Rough figures, taken from calculations and perturbed at random.

For a pair made of the Li interstitial and an Al-for-Si substitution in low quartz (SiO2), the approximate r2SCAN meta-GGA (+1/0) defect level above the top of the valence band is -0.47 eV.
For reference, the approximate PBE0 (-1/-2) defect level above the top of the valence band for Ge on Y's site next to a vacancy of O in cubic Y2O3 (Ia-3) is about 5.30 eV.
This section concerns B on Si's site next to In on Si's site in diamond cubic Si (Fd-3m), whose (-1/-2) defect level above the top of the valence band in approximate HSE06 hybrid DFT is 0.18 eV.
At the approximate r2SCAN meta-GGA level, the (+1/0) defect level above the top of the valence band for a pair made of the K interstitial and a Mg-for-Si substitution in alpha-quartz SiO2 (P3221) (remark: the host may rearrange around Mg_Si–K_i(+1); Mg_Si–K_i(+1) may not be converged) is about 0.96 eV.
